Estimates for ideal, clean interfaces

P63/mmc ScTe(10-11) on Cmcm CaAg(001) was studied in ML-predicted r2SCAN+rVV10, where its interfacial work of separation equals 1.19 J/m2.

Bi(0001) bonded to RhSi(110) was studied in ML-predicted r2SCAN+rVV10 (remark: this method has passed no lab check, and failed one on pairs that react), where its interfacial work of separation equals 0.91 J/m2.

Within ML-predicted r2SCAN+rVV10, the TmIn₃(110)/Pd₃S(001) interface is found to have an interfacial work of separation of 3.21 J/m2.

the LaRh₂(110)/Pb₂O₃(100) interface was studied in ML-predicted r2SCAN+rVV10 (remark: this method failed a lab check: work of separation), where its interfacial work of separation equals 2.42 J/m2.

the Nb₃Se₄(101̄0)/AlInAs₂(100) [zincblende (110)] interface was studied in ML-predicted r2SCAN+rVV10 (remark: this method failed a lab check: work of separation), where its interfacial work of separation equals 0.92 J/m2.

Within ML-predicted r2SCAN+rVV10, Imma MgB7(010) on Pm-3m BaSnO3(110) is found to have an interfacial work of separation of 3.32 J/m2.

Fm-3m Pt(111) on P4/mmm K2PtCl4(001) was studied in ML-predicted r2SCAN+rVV10 (remark: this method failed a lab check: work of separation), where its interfacial work of separation equals 0.32 J/m2.

the Ni(100)/ScRh₃(110) interface was studied in ML-predicted r2SCAN+rVV10, where its interfacial work of separation equals 3.94 J/m2.